Surrogate-model predictions

surrogate HSE06 predicts that a Cu atom occupying a Ga lattice site next to vanadium at an interstitial site in zinc blende gallium arsenide (F-43m, cubic) has a binding energy of the complex (Cu_Ga^1- + vanadium_i^1+ ⇌ (Cu_Ga-vanadium_i)^0, positive = bound) of 1.43 eV. ML-predicted HSE06 gives an Ag–Cu defect pair (Ag_Zn–Cu_Zn) in wurtzite zinc oxide (P63mc, hexagonal) a binding energy of the complex (Ag_Zn^1+ + Cu_Zn^0 ⇌ (Ag_Zn-Cu_Zn)^1+, positive = bound) of 0.25 eV. surrogate HSE06 predicts that N on P's site next to Na on In's site in zinc-blende InP (F-43m) has a binding energy of the complex (N_P^0 + Na_In^1- ⇌ (N_P-Na_In)^1-, positive = bound) of 0.64 eV. ML-estimated HSE06 gives a Na–Ti defect pair (Na_In–Ti_In) in cubic indium(III) oxide a binding energy of the complex (Na_In^2- + Ti_In^1+ ⇌ (Na_In-Ti_In)^1-, positive = bound) of 1.05 eV. ML-HSE06 predicts that a F–O defect pair (F_i–O_i) in zinc blende SiGe (F-43m, cubic) (ordered alloy) has a binding energy of the complex (neutral pair from neutral constituents, positive = bound) of 0.48 eV. ML-HSE06 predicts that a F–Ga defect pair (F_O–Ga_O) in hexagonal germania has a binding energy of the complex (F_O^1- + Ga_O^1- ⇌ (F_O-Ga_O)^2-, positive = bound) of 0.61 eV. ML-estimated HSE06 predicts that Li on Si's site next to Nb on Si's site in β-Si3N4 (P63/m) has a binding energy of the complex (neutral pair from neutral constituents, positive = bound) of 3.73 eV. ML-predicted HSE06 predicts that a N–Na defect pair (N_Ga–Na_Ga) in wurtzite gallium nitride (P63mc, hexagonal) has a binding energy of the complex (N_Ga^1+ + Na_Ga^2- ⇌ (N_Ga-Na_Ga)^1-, positive = bound) of 1.84 eV. ML-estimated HSE06 predicts that K on Hf's site next to W on Hf's site in monoclinic HfO2 (P21/c) has a binding energy of the complex (K_Hf^3- + W_Hf^1+ ⇌ (K_Hf-W_Hf)^2-, positive = bound) of 1.07 eV. estimated HSE06 gives a Sb–Li defect pair (Sb_Zr–Li_i) in m-zirconium dioxide a binding energy of the complex (Fermi level at the conduction band minimum, positive = bound) of 0.17 eV. estimated HSE06 gives a Li–Li defect pair (Li_i–Li_i) in 2H-tungsten diselenide a binding energy of the complex (Fermi level at the valence band maximum, positive = bound) of -0.38 eV. ML-predicted HSE06 gives a W–Cd defect pair (W_Cd–Cd_i) in zinc blende cadmium telluride a binding energy of the complex (neutral pair from neutral constituents, positive = bound) of 0.77 eV.